Estimates, from a fitted model

The ML-estimated band gap exhibited by YNa0.5Ag0.5S2 (yttrium sodium silver sulfide) is 2.4 eV.

The ML-estimated band gap exhibited by SrMgTi0.5Sn0.5Se4 is 1.5 eV.

The ML-estimated specific electrical resistance exhibited by KNi2Se1.98Te0.02 is 341 μΩ·cm.

The ML-estimated band gap exhibited by ErCl0.09Br2.91 is 4.8 eV.